According to ML-r²SCAN shifted to the HSE06 gap, Na6Ti4CoNi2S14 [I41/acd, #142] has a birefringence at 589 nm of 0.58.
At the ML-r²SCAN+rVV10 with HSE06 band edges level, the rhombohedral Th3N4(0001)/trigonal Er2O2Se(0001) interface (remark: 4f levels left out) shows a conduction offset (film less substrate) of -0.62 eV.